Estimated by a model fitted to DFT

orthorhombic disilicon dinitride oxide (No. 36), Se_{i} diffusion, net charge 0
functional: ML-HSE06
migration barrier: 0.64 eV

diamond-cubic germanium (No. 227), V_{Ge}-mediated Sb_{Ge} diffusion, doubly negative
functional: ML-r²SCAN
migration barrier: 0.98 eV

garnet Y3Al5O12 (No. 230), V_{O}-mediated I_{O} diffusion, singly positive
functional: ML-HSE06
migration barrier: 3.85 eV

3C-silicon carbide (No. 216), V_{C}-mediated Ru_{C} diffusion, singly negative
functional: ML-r²SCAN
migration barrier: 4.76 eV

zincblende zinc telluride (No. 216), C_{i} diffusion, doubly negative
functional: ML-predicted HSE06
migration barrier: 0.97 eV

β-gallium(III) oxide (No. 12), Bi_{i} diffusion, singly positive
functional: estimated HSE06
migration barrier: 0.88 eV

bixbyite scandia (No. 206), V_{O}-mediated As_{O} diffusion, singly negative
functional: estimated r²SCAN
migration barrier: 3.17 eV

TiC (Fm-3m), Mg migration by the vacancy mechanism, rock-salt, on C's site, paired with a vacancy of C
functional: ML-predicted r²SCAN
migration barrier: 4.98 eV

tetragonal zirconium dioxide (No. 137), Mn_{i} diffusion, net charge +4
functional: ML-estimated HSE06
migration barrier: 2.27 eV

hexagonal lanthana (No. 164), Pd_{i} diffusion, doubly positive
functional: estimated HSE06
migration barrier: 1.43 eV

wurtzite beryllia (No. 186), Ta_{i} diffusion, triply positive
functional: estimated r²SCAN
migration barrier: 2.18 eV

monoclinic hafnia (No. 14), B_{i} diffusion, singly positive
functional: estimated r²SCAN
migration barrier: 1.32 eV

bixbyite indium(III) oxide (No. 206), V_{O}-mediated C_{O} diffusion, net charge 0
functional: ML-predicted r²SCAN
migration barrier: 1.92 eV

rocksalt magnesia (No. 225), V_{O}-mediated Te_{O} diffusion, net charge 0
functional: estimated r²SCAN
migration barrier: 5.01 eV

zincblende gallium(III) arsenide (No. 216), S_{i} diffusion, doubly positive
functional: ML-predicted HSE06
migration barrier: 1.42 eV

rutile stannic oxide (No. 136), V_{Sn}-mediated W_{Sn} diffusion, net charge -4
functional: surrogate HSE06
migration barrier: 3.46 eV